# Learned estimates of DFT results for possibly hypothetical materials (not first-principles results)

With ML-r2SCAN, we obtain for the crystalline Hf3PtC4–Al2O3 interface, with 4.5 O/nm² at the interface (remark: a learned potential made the glass) a unrelaxed work of separation of 2.75 J/m².
With ML-r2SCAN, we obtain for Cr2 Ge3 (I4/mmm, no. 139) a predicted band gap of 0.00 eV.
With ML-r2SCAN with HSE06 band edges, we obtain for interstitial nitrogen in H3 N1 O3 P1 Rb1 (P63, no. 173) (remark: further charges may be stable) a transition level above valence band (+1/0) of 2.17 eV.
With ML-r2SCAN, we obtain for Cu2InSn2 (C2/c) a bulk modulus of 73 GPa.
With ML-r2SCAN, we obtain for Ba1 C2 K2 O6 (R-3m, no. 166) (300 K) an isotopically pure lattice thermal conductivity of 0.85 W/(m K).
With ML-PBEsol, we obtain for SrGd2O4 (Pnma) (remark: without LO-TO splitting) a highest zone-center phonon of 590 cm-1.
With ML-r2SCAN, we obtain for the (011) surface of TiMnC2 (Pmmn) a surface energy of 1.93 J/m2.
With ML-r2SCANh, we obtain for La4 O4 Se1 Te1 (Cc, no. 9) an electronic permittivity of 5.63.
With ML-HSE06, we obtain for Rb2LuAlO4 (I-4) a predicted band gap of 4.83 eV.
Calculations on a carbon substitutional on nitrogen in Ca1 Mg2 N2 (P-3m1, no. 164) with ML-r2SCAN with HSE06 band edges (remark: further charges may be stable) yield a transition level above valence band (+1/0) of 0.67 eV.
With ML-r2SCAN+rVV10 with HSE06 band edges, we obtain for Rh(111) on Sn-ended CaSnO3(010) (orthorhombic perovskite structure) an electron barrier of 1.71 eV.
Calculations on melt-quenched amorphous Al2O3-MgO-SiO2 (32.7 mol% MgO and 31.3 mol% SiO2, balance Al2O3) with ML-r2SCAN (remark: a learned potential made the glass) yield a static dielectric constant of 7.6.